Machine-learning estimates, not calculations

{"formula": "GaN", "case": "defect pair of Zr substituting for Ga and the Cu interstitial", "xc": "ML-estimated HSE06", "Eb (> 0 is attractive) for neutral pair from neutral constituents [eV]": 1.2}